Approximate values from a learned model for known or invented materials (not first-principles results):

| Compound | Symmetry | Case | Functional | Remark | Midgap formation energy [eV] |
|---|---|---|---|---|---|
| CuAlP2Se6 | R3 | interstitial H, in the growth that favours it most | ML-r2SCAN+rVV10 with HSE06 band edges | further charges may be stable | 1.40 |
| Zn₂In₁₀Hg₄Se₁₅S₆ | P1̄, #2 | Eu incorporated on the Hg sublattice, in the growth that favours it most | ML-r2SCAN+rVV10 with HSE06 band edges | further charges may be stable | 1.03 |
| Cu₂HgSnTe₃Se | Cm, #8 | Hg vacancy, in the growth that favours it most | ML-r2SCAN+rVV10 with HSE06 band edges | further charges may be stable | 0.93 |
| LuNbO₄ | C2/c, #15 | Mg incorporated on the Lu sublattice, in the growth that favours it most | ML-r2SCAN with HSE06 band edges | further charges may be stable | 0.60 |
| Y₃AlO₆ | Cmc2₁, #36 | La incorporated on the Al sublattice, in the growth that favours it most | ML-r2SCAN with HSE06 band edges | further charges may be stable | 2.06 |
| MgCdSi₂P₄ | I4̄, #82 | H in an interstitial position, in the growth that favours it most | ML-r2SCAN with HSE06 band edges | further charges may be stable | 1.37 |
| Zn₂SeS | R3m, #160 | Li incorporated on the Zn sublattice, in the growth that favours it most | ML-r2SCAN with HSE06 band edges | further charges may be stable | -0.20 |
| Ga2TeSe2 | I41md | F on Se's site, in the growth that favours it most | ML-r2SCAN+rVV10 with HSE06 band edges | further charges may be stable | 1.58 |
| MgAlSbTe | Pmn2₁, #31 | Sb vacancy, in the growth that favours it most | ML-r2SCAN+rVV10 with HSE06 band edges | further charges may be stable | 2.81 |
| SrCa₈Sb₆ | R3̄, #148 | S incorporated on the Sb sublattice, in the growth that favours it most | ML-r2SCAN with HSE06 band edges | further charges may be stable | 0.72 |
| Sc₂Se₃ | C2/m, #12 | Zr incorporated on the Sc sublattice, in the growth that favours it most | ML-r2SCAN with HSE06 band edges | further charges may be stable | -0.46 |
| BaHfSi₃O₉ | P6̄c2, #188 | Ba vacancy, in the growth that favours it most | ML-r2SCAN with HSE06 band edges | further charges may be stable | 1.09 |
| As2TeSeS | Cc | S on Se's site, in the growth that favours it most | ML-r2SCAN+rVV10 with HSE06 band edges | further charges may be stable | 0.00 |
| Sb₂Te₃ | C2/m, #12 | Sb on the Te site, in the growth that favours it most | ML-r2SCAN+rVV10 with HSE06 band edges | further charges may be stable | 0.44 |
| KCr₃S₅ | C2/m, #12 | F incorporated on the S sublattice, in the growth that favours it most | ML-r2SCAN+rVV10 with HSE06 band edges | further charges may be stable | 0.96 |
| Hg₂P₃Cl | C2/c, #15 | Na in an interstitial position, in the growth that favours it most | ML-r2SCAN with HSE06 band edges | further charges may be stable | 1.01 |